Estimates, from a fitted model

For each compound: ML-estimated phononic thermal conductivity [W/(m K)]; ML-estimated bulk modulus B [GPa]; ML-estimated average atomic volume [Å^3]; ML-estimated Debye temperature [K]; ML-estimated shear modulus [GPa]
Ag2Cu2Ge2S3Sr: 0.93, 58, 19.58, 254, 27.2
NaPSr: 2.26, 41.7, 25.5, 332, 29.1
BiGeSe3 (R-3, rhombohedral): 1.08, 39.1, 27.1, 186, 16.8
Bi2YbZn2: 2.15, 46.0, 27.3, 164, 19.4
CoCu2GeTe4: 3.98, 53, 25.6, 217, 21.8
PrCo1.78Sb1.72P0.28: 3.31, 83, 19.40, 291, 51
Ir2P2ScV: 8.5, 202, 14.29, 349, 91
AuLaSe2: 0.89, 55, 25.4, 188, 23.7